# Output of a DFT surrogate (not first-principles results)

| Formula | Theory | Remark | Electron barrier from the first layer into the second [eV] |
|---|---|---|---|
| junction between AlAs0.0625P0.6875Sb0.25 and Si0.875Ge0.09375Sn0.03125 grown on Si(001) | ML-HSE06+SOC | this method failed a lab check | 0.0 |
| junction between SiGe (Ge fraction 0.5) and SiGe (Ge fraction 0.875) grown on GaAs(001) | ML-HSE06+SOC | this method failed a lab check | 0.3 |
| junction between InAsSb (Sb fraction 0.0625) and Al0.9375Ga0.0625As0.25Sb0.75 grown on InAs(001) | ML-HSE06+SOC | this method failed a lab check | 1.3 |
| junction between InAlAs (In fraction 0.125) and MgSe grown on InP(001) | ML-HSE06+SOC | this method failed a lab check | 0.1 |
| junction between GaAs and InAsP (P fraction 0.625) grown on In0.5625Al0.4375As(001) | ML-HSE06+SOC | this method failed a lab check | -0.1 |
| Si0.15625Ge0.84375/Si0.53125Ge0.46875 on Ge(001) | ML-HSE06+SOC | this method failed a lab check | -0.4 |
| junction between AlGaSb (Al fraction 0.6875) and In0.25Al0.5625Ga0.1875As0.25Sb0.75 grown on GaSb(001) | ML-HSE06+SOC | this method failed a lab check | -0.3 |
| AlP0.8125Sb0.1875/In0.75Ga0.25As0.3125P0.6875 on InP(001) | ML-HSE06+SOC | this method failed a lab check | -0.1 |
| junction between In0.0625Al0.75Ga0.1875N and GaN grown on Al0.0625Ga0.9375N(0001) | ML-HSE06+SOC | this method failed a lab check | -0.7 |
| junction between Al0.6875Ga0.3125As0.75P0.25 and GaAsSb (Sb fraction 0.125) grown on GaAs(001) | ML-HSE06+SOC | this method failed a lab check | -0.2 |
| Cd0.4375Mg0.5625S0.9375Se0.0625/MgS on Ge(110) | ML-HSE06+SOC | this method failed a lab check | 0.8 |
| junction between AlGaN (Al fraction 0.4375) and InAlN (In fraction 0.1875) grown on In0.3125Al0.6875N(10−10) | ML-HSE06+SOC | this method failed a lab check | -0.1 |
| junction between MgSTe (Te fraction 0.6875) and AlGaSb (Al fraction 0.625) grown on AlSb(001) | ML-HSE06+SOC | this method failed a lab check | 0.0 |
| junction between CdSe and CdMgSe (Cd fraction 0.3125) grown on GaSb(001) | ML-HSE06+SOC | this method failed a lab check | 0.8 |
| junction between InGaAs (In fraction 0.4375) and CdS0.75Se0.125Te0.125 grown on AlSb(001) | ML-HSE06+SOC | this method failed a lab check | 0.4 |
| InAs0.5625P0.4375/GaAs0.0625Sb0.9375 on InP(001) | ML-HSE06+SOC | this method failed a lab check | 0.8 |
| junction between Si0.21875Ge0.6875Sn0.09375 and Ge grown on Cd0.625Mg0.375S(110) | ML-HSE06+SOC | this method failed a lab check | -0.1 |
| junction between Al0.875Ga0.125P0.8125Sb0.1875 and AlGaAs (Al fraction 0.9375) grown on GaAs(001) | ML-HSE06+SOC | this method failed a lab check | 0.3 |
| junction between SiGe (Ge fraction 0.90625) and AlAs grown on InP(001) | ML-HSE06+SOC | this method failed a lab check | 0.3 |
| Al0.1875Ga0.8125As/InP0.6875Sb0.3125 on InAs0.625Sb0.375(001) | ML-HSE06+SOC | this method failed a lab check | 0.2 |
| junction between Hg0.5Zn0.5S0.3125Te0.6875 and CdMgTe (Cd fraction 0.5) grown on CdS0.6875Te0.3125(001) | ML-HSE06+SOC | this method failed a lab check | 1.1 |
| junction between AlPSb (Sb fraction 0.625) and In0.6875Al0.1875Ga0.125As grown on GaSb(001) | ML-HSE06+SOC | this method failed a lab check | -0.7 |
| junction between In0.5625Ga0.4375As0.1875Sb0.8125 and InAlSb (In fraction 0.1875) grown on GaSb(001) | ML-HSE06+SOC | this method failed a lab check | 0.8 |
| junction between SiGe (Ge fraction 0.65625) and SiGe (Ge fraction 0.25) grown on Si0.375Ge0.625(001) | ML-HSE06+SOC | this method failed a lab check | -0.4 |